Estimates, from a fitted model

For each compound: ML-estimated formation enthalpy [eV/atom]; ML-estimated atomic volume [Å³/atom]
ClNi2: -0.40 15.1
Cu4Nd4ZrBaO13: -2.69 12.9
FeNb6CO18: -2.60 12.6
W2N: -0.18 11.9
Ga7S10: -1.07 21
VSeN3: -0.05 15.1
Ti2Zn: -0.16 16.3
RhTbS3: -1.42 18.2
BiSeCl (Pnma): -0.66 27
SnFeCu2Te4: -0.18 28
NiSb3: -0.17 23
HgHF: -0.89 13.9
TbSb3: -0.67 27
K8SnS6: -1.29 30
Li2S5 (Pnma): -0.64 19.9
Sc2CdNaP3O12: -2.88 12.7
GeLu2O5: -3.23 13.4
Mn7GeS12: -0.79 19.4
HCaN (Pnma): -0.86 12.3
Cd5Li6Rb3Cl19: -1.82 25
Ga4CO4: -1.72 13.9
CaP6: -0.40 21
SO: -0.85 19.5
Sc3Te2O2: -2.58 19.1